{"compound": "Na2UO2Se2", "space_group": "C2/m", "method": "ML-r2SCAN+U", "hole mass [m_e]": 2.18}
{"compound": "Mn2Se3Zn", "space_group": "Iba2", "method": "ML-r2SCAN", "hole mass [m_e]": 1.24}